ML-r2SCAN+rVV10 gives K3Pt2S4 [Cmcm, no. 63] a predicted band gap of 0.00 eV.

ML-r2SCAN+rVV10 predicts that GaAlSeS [P3m1, no. 156] has a mean lattice thermal conductivity with one isotope of each element at 300 K by the Boltzmann equation in r2SCAN of 23.5 W/(m K).

ML-r2SCAN predicts that the Mo–Cr exchange defect in Cr2Mo [I4/mcm, no. 140] (charge: 0) has an energy to exchange two nearby atoms of 0.23 eV.

ML-r2SCAN+rVV10 predicts that Y2Pt2Te [P4/mbm] has a predicted band gap of 0.00 eV.

ML-r2SCAN+rVV10 with HSE06 band edges predicts that P-31c Ti6O(0001) on Fm-3m MgS(100) (remark: this method failed a lab check) has an electron barrier of 0.16 eV.

ML-r2SCAN with HSE06 band edges gives the TaPt2/diamond(001) metal-semiconductor junction (remark: this method failed a lab check) an electron barrier of 4.24 eV.

ML-r2SCAN+U predicts that Sr2Zn(BO3)2 [R-3m, no. 166] has a mean electron mass of 0.46 m_e.

ML-r2SCAN+rVV10 predicts that a-TiO2-HfO2-BaO (molar ratio 39:34:27) (remark: a learned potential made the glass) has a formation energy of -3.50 eV/atom.

ML-r2SCAN predicts that the (0001) surface of Yb4H [R-3m] has a surface energy of 0.63 J/m2.

ML-r2SCAN predicts that Ag2TcBr6 [Pm] has an electronic permittivity by r2SCAN of 5.49.

ML-HSE06 gives oxygen-site nitrogen in zinc arsenate [P2_1/c, no. 14] (remark: further charges may be stable) a transition level above valence band (+1/0) of 0.91 eV.

ML-HSE06 predicts that a-Si₁₆.₄Sr₁₅.₅Al₈.₂Ti₃O₃₇.₆N₁₉.₃ (remark: a learned potential made the glass) has a predicted gap with tail states of 3.65 eV.